{"formula": "Cu3Au(111)/β-YF3-type YF3(001) stack", "xc": "ML-r²SCAN+rVV10 with HSE06 band edges", "electron injection barrier [eV]": 4.62}
{"formula": "LuSiAgC2O8", "sg": "C2/c", "xc": "ML-r²SCAN", "electronic part of the relative permittivity at the r²SCAN level": 3.01}
{"formula": "Pd2Bi3", "sg": "R-3c", "case": "(11-20) surface", "xc": "ML-r²SCAN+rVV10", "surface formation energy [J m-2]": 0.73}
{"formula": "SrPb7Ti12O32", "sg": "Cm", "case": "(010) surface", "xc": "ML-r²SCAN+rVV10", "surface formation energy [J m-2]": 1.13}
{"formula": "AgCuS", "sg": "Pnma", "case": "P-for-S substitution (P_S)", "xc": "ML-r²SCAN with HSE06 band edges", "remark": "further charges may be stable", "acceptor ionization energy (0/-) [eV]": 0.17}
{"formula": "CaMn2O(IrO3)2", "sg": "R-3c", "case": "Ca hopping between interstitial positions, ion charge: 2, path: the easiest", "xc": "ML-r²SCAN on a learned potential's paths", "migration energy ΔE_m [eV]": 0.89}
{"formula": "Au3In in contact with CdTe(110)", "xc": "ML-r²SCAN with HSE06 band edges", "remark": "this method failed a lab check", "electron injection barrier [eV]": 0.31}
{"formula": "BaZn2Si2O7", "sg": "Cmcm", "case": "N-for-O substitution (N_O)", "xc": "ML-r²SCAN with HSE06 band edges", "remark": "further charges may be stable", "acceptor ionization energy (0/-) [eV]": 2.56}
{"formula": "amorphous Na58Al42 oxynitride with 83% N", "xc": "ML-r²SCAN", "remark": "a learned potential made the glass", "zero-frequency dielectric constant": 9.6}
{"formula": "LuBO3 (211)", "sg": "P42/m", "xc": "ML-r²SCAN", "surface formation energy [J m-2]": 1.02}
{"formula": "amorphous In89Te11 oxide", "xc": "ML-r²SCAN", "remark": "a learned potential made the glass", "zero-frequency dielectric constant": 16.7}
{"formula": "CuZn2(PO4)2", "sg": "P-1", "xc": "ML-HSE", "high-frequency dielectric constant": 2.99}
{"formula": "ThNi3 (310)", "sg": "Pm-3m", "xc": "ML-r²SCAN", "work function Φ [eV]": 3.39}
{"formula": "RbErZnO3", "sg": "Cmcm", "xc": "ML-r²SCAN and r²SCAN+rVV10", "static dielectric constant": 11.1}
{"formula": "IrPt", "sg": "I-43m", "case": "neutral Pt vacancy (V_Pt), Pt-rich", "xc": "ML-r²SCAN", "formation energy [eV]": 0.84}
{"formula": "NbTe2 (2L)", "xc": "ML-r²SCAN+rVV10", "remark": "this method failed a lab check", "W_sep [J m-2]": 0.452}
{"formula": "PdPu2S5", "sg": "P21/c", "xc": "ML-r²SCAN", "m_h [m₀]": 3.4}
{"formula": "melt-quenched amorphous 76.6SiO2·19.8La2O3·3.6ZnO", "xc": "ML-r²SCAN+rVV10", "remark": "a learned potential made the glass", "ΔE_f [eV/atom]": -3.24}
{"formula": "PdCo2Ni", "sg": "I4/mmm", "xc": "ML-r²SCAN", "estimated electronic band gap [eV]": 0.00}
{"formula": "C10H11NO2", "sg": "P-3m1", "xc": "ML-r²SCAN", "electron band mass [m₀]": 4.9}
{"formula": "Nb3V3Au4O16", "sg": "C2/m", "xc": "ML-r²SCAN+U and HSE06", "high-frequency dielectric constant": 5.94}
{"formula": "OsSb2(110) covered by CoS2(100)", "xc": "ML-r²SCAN+rVV10 with HSE06 band edges", "remark": "this method failed a lab check", "electron injection barrier [eV]": 0.15}
{"formula": "C8H9NO6", "sg": "P-1", "xc": "ML-r²SCAN+rVV10", "compression modulus [GPa]": 20.1}
{"formula": "a-SiO2/(Nd,Zr)O_x/a-HfO2 (Nd:Zr = 50:50 in the interlayer)", "xc": "ML-r²SCAN", "remark": "a learned potential made the glass; this method failed a lab check; the HfO2 is largely crystalline", "ΔV_T [V]": -0.350}